Estimated by a model fitted to DFT

Task: estimate the estimated HSE06 result for a nearest-neighbor N$_\text{Si}$–Sc$_\text{Si}$ pair in 4H-silicon carbide (remark: shallow levels aren't counted).
Answer: (0/1+) CTL above the VBM 0.26 eV

Task: estimate the ML-predicted HSE06 result for a nearest-neighbor Mn$_\text{Hf}$–V$_\text{Hf}$ pair in polar orthorhombic hafnium oxide [Pca2$_1$] (remark: shallow levels aren't counted).
Answer: (3-/2-) CTL above the VBM 2.02 eV

Q: What does ML-HSE06 give for a nearest-neighbor Sc$_\text{Mg}$–N$_\text{i}$ pair in magnesium oxide [Fm-3m]?
A: The binding energy (Sc$_\text{Mg}^{1+}$ + N$_\text{i}^{1+}$ -> (Sc$_\text{Mg}$-N$_\text{i}$)$^{2+}$, > 0 is attractive) is -0.4 eV.

Task: estimate the surrogate HSE06 result for a nearest-neighbor In$_\text{Ga}$–Na$_\text{Ga}$ pair in hexagonal gallium nitride.
Answer: binding energy (In$_\text{Ga}^{0}$ + Na$_\text{Ga}^{1-}$ -> (In$_\text{Ga}$-Na$_\text{Ga}$)$^{1-}$, > 0 is attractive) 0.01 eV

Q: What does surrogate HSE06 give for a nearest-neighbor B$_\text{In}$–Mn$_\text{In}$ pair in zinc-blende indium phosphide [F-43m]?
A: The binding energy (B$_\text{In}^{0}$ + Mn$_\text{In}^{1+}$ -> (B$_\text{In}$-Mn$_\text{In}$)$^{1+}$, > 0 is attractive) is 0.05 eV.

Q: What does estimated r²SCAN give for interstitial Ar (Ar$_\text{i}$) diffusion in aluminum nitride [P6$_3$mc] (wurtzite, neutral charge state)?
A: The migration barrier is 1.07 eV.

Q: What does ML-r²SCAN give for diffusion of O-site Se via O vacancies in titanium dioxide [P4$_2$/mnm] (rutile, neutral charge state)?
A: The migration barrier is 2.46 eV.

Q: What does ML-predicted HSE06 give for a nearest-neighbor Li$_\text{W}$–W$_\text{i}$ pair in 2H-tungsten disulfide?
A: The binding energy (Li$_\text{W}^{1-}$ + W$_\text{i}^{2+}$ -> (Li$_\text{W}$-W$_\text{i}$)$^{1+}$, > 0 is attractive) is 2.93 eV.

Task: estimate the ML-estimated HSE06 result for a nearest-neighbor Re$_\text{Zn}$–Zn$_\text{Te}$ pair in sphalerite zinc telluride (remark: shallow levels aren't counted).
Answer: (0/1+) CTL above the VBM 1.58 eV

Task: estimate the ML-HSE06 result for a nearest-neighbor P$_\text{Ge}$–Zn$_\text{Ge}$ pair in diamond-cubic germanium [Fd-3m].
Answer: binding energy (neutral defects, > 0 is attractive) 1.65 eV

Q: What does estimated HSE06 give for a nearest-neighbor Cu$_\text{Al}$–Na$_\text{Al}$ pair in θ-alumina [C2/m]?
A: The binding energy (Cu$_\text{Al}^{2-}$ + Na$_\text{Al}^{2-}$ -> (Cu$_\text{Al}$-Na$_\text{Al}$)$^{4-}$, > 0 is attractive) is -1.61 eV.

Task: estimate the surrogate HSE06 result for a nearest-neighbor As$_\text{Si}$–Y$_\text{Si}$ pair in α-quartz silica [P3$_2$21].
Answer: binding energy (As$_\text{Si}^{1+}$ + Y$_\text{Si}^{0}$ -> (As$_\text{Si}$-Y$_\text{Si}$)$^{1+}$, > 0 is attractive) 0.75 eV

Q: What does surrogate HSE06 give for Re on Ti's site next to Si on O's site in tetragonal SrTiO3 [I4/mcm] (remark: shallow levels aren't counted)?
A: The (1+/2+) CTL above the VBM is 2.42 eV.

Q: What does surrogate HSE06 give for a nearest-neighbor Fe$_\text{Ga}$–Nb$_\text{Ga}$ pair in β-gallium oxide (remark: shallow levels aren't counted)?
A: The (1+/2+) CTL above the VBM is 2.62 eV.

Task: estimate the estimated r²SCAN result for interstitial S (S$_\text{i}$) diffusion in calcium fluoride [Fm-3m] (fluorite-type, 2+ charge state).
Answer: migration barrier 1.29 eV

Q: What does estimated r²SCAN give for interstitial C (C$_\text{i}$) diffusion in cadmium telluride [F-43m] (zinc-blende, 2- charge state)?
A: The migration barrier is 0.84 eV.

Task: estimate the surrogate HSE06 result for Mo on Ga's site next to Na on Ga's site in zinc-blende GaAs [F-43m].
Answer: binding energy (Mo$_\text{Ga}^{2+}$ + Na$_\text{Ga}^{1-}$ -> (Mo$_\text{Ga}$-Na$_\text{Ga}$)$^{1+}$, > 0 is attractive) 0.92 eV

Task: estimate the ML-HSE06 result for Li on In's site next to Si on Ga's site in InGaZnO4 [P2/m] (an ordered alloy) (remark: shallow levels aren't counted).
Answer: (0/1+) CTL above the VBM 0.46 eV

Task: estimate the surrogate HSE06 result for interstitial H next to interstitial Na in diamond cubic Si [Fd-3m].
Answer: binding energy (n-type limit, E$_F$ = E$_c$, > 0 is attractive) 1 eV

Q: What does estimated HSE06 give for N on As's site next to interstitial Co in cubic BAs [F-43m]?
A: The binding energy (n-type limit, E$_F$ = E$_c$, > 0 is attractive) is 1.26 eV.

Q: What does surrogate HSE06 give for a nearest-neighbor In$_\text{Zr}$–N$_\text{O}$ pair in HZO [Pc] (an ordered alloy) (remark: shallow levels aren't counted)?
A: The (2-/0) CTL above the VBM is 2.17 eV.

Task: estimate the estimated r²SCAN result for diffusion of N-site Mg via N vacancies in tantalum nitride [P-6m2] (WC-type).
Answer: migration barrier 4.43 eV

Q: What does ML-HSE06 give for a nearest-neighbor Se$_\text{O}$–Ti$_\text{La}$ pair in rhombohedral lanthanum aluminate [R-3c]?
A: The binding energy (Se$_\text{O}^{0}$ + Ti$_\text{La}^{1-}$ -> (Se$_\text{O}$-Ti$_\text{La}$)$^{1-}$, > 0 is attractive) is 0.77 eV.

Q: What does ML-estimated r²SCAN give for interstitial S (S$_\text{i}$) diffusion in zirconium silicate [I4$_1$/amd] (zircon-type, 2- charge state)?
A: The migration barrier is 0.36 eV.